Neural-network predictions for real and hypothetical materials (not simulated directly)

trigonal ZnPt₂Sc₃ (P3̄m1, trigonal) | ML-r2SCAN | elastic constant (C33): 201 GPa
orthorhombic CuTi₂P (Cmcm, orthorhombic) | ML-r2SCAN | elastic constant (C33): 253 GPa
AgAuF6 (R-3) | ML-r2SCAN | elastic constant (C33): 47 GPa
orthorhombic SnRhNiSc (Pmmm, orthorhombic) | ML-r2SCAN | elastic constant (C33): 201 GPa
rhombohedral ZnIrSr₂ (R3m, rhombohedral) | ML-r²SCAN+rVV10 | elastic constant (C33): 32 GPa
hexagonal Ru₃Sc₃AsP₂ (P6̄2m, hexagonal) | ML-r2SCAN | elastic constant (C33): 293 GPa
Zr4C3 (R-3m) | ML-r2SCAN | elastic constant (C33): 286 GPa
tetragonal ZnAg₂SiSe₄ (I4̄, tetragonal) | ML-r2SCAN | elastic constant (C33): 70 GPa
Y2Ni4PtGe3 (P-4m2) | ML-r2SCAN | elastic constant (C33): 193 GPa
tetragonal LaRbP₂Se₆ (I4̄, tetragonal) | ML-r2SCAN | elastic constant (C33): 35 GPa
hexagonal Sn₂Ga₃Nb₃ (P6₃mc, hexagonal) | ML-r2SCAN | elastic constant (C33): 224 GPa
tetragonal CoHf₂Mg (P4/mmm, tetragonal) | ML-r2SCAN | elastic constant (C33): 120 GPa
hexagonal Mg₄Ti₃Ga₃B₁₂SbRu (P6̄m2, hexagonal) | ML-r2SCAN | elastic constant (C33): 224 GPa
rhombohedral AlZnAsSe (R3m, rhombohedral) | ML-r2SCAN | elastic constant (C33): 140 GPa
BaGaTiS3 (Cmcm) | ML-r2SCAN | elastic constant (C33): 119 GPa
triclinic O₁₈Hf₁₈N₂ (P1̄, triclinic) | ML-r²SCAN+rVV10 | elastic constant (C33): 367 GPa